Surrogate-model predictions

Task: estimate the ML-estimated r2SCAN result for Ga-site Nb with an adjacent Ga vacancy in the +1 charge state in GaSb (F-43m) (zinc-blende).
Answer: migration enthalpy 1.7 eV

Q: What does ML-estimated HSE06 give for Hf on interstitial sites, q = +3 in zinc-blende ZnTe?
A: The diffusion barrier is 1.67 eV.